Estimates, from a fitted model

# ML-estimated tensile modulus [GPa]; ML-estimated coefficient of linear thermal expansion [10⁻⁶/K]; ML-estimated atomic volume [Å³/atom]
Pd12P5: 90 13.2 14.41
Ni13Al9: 190 13.0 11.92
LaHo2TaS7 (Cmcm): 100 12.4 21.4
ZrTi2: 100 7.7 19.58
BCo2MoN5: 150 8.9 10.89
AlFe2O2: 190 10.9 10.23
Fe3.3Ge0.7N0.95: 180 14.0 10.92
CoGa4Dy: 150 14.1 16.88
Nd4Co2In0.965Pd0.8Sn3.2: 100 13.9 23.2
Sn2Nb5Ho2GdO19: 130 7.8 12.82
Er1.6Ho0.4Co12As7: 180 12.7 13.55
Ba3Rb4Sb4: 25 25.5 42.8
Hf0.9Zr0.1B2: 540 5.9 9.97
FeAg3: 90 18.3 16.09
CoLuSb: 140 11.9 19.32
Mn0.99Fe0.01CoGe: 160 13.7 12.98
Ti2V3Zr4N: 150 7.9 17.22
Y0.97Ca0.03CrO3: 260 8.9 10.91
LaGa0.9Si1.1: 130 12.7 22.3
Mg0.1Cd0.9: 48 30.4 21.3
Ag2Te0.05O0.95: 26 8.6 17.11
Ga2NdO2: 120 13.7 16.03
Ti0.65Ta0.11V0.24Si0.1C0.9: 410 8.2 10.68
tetragonal Zn2Nb3 (P4/mbm, #127): 200 9.4 16.54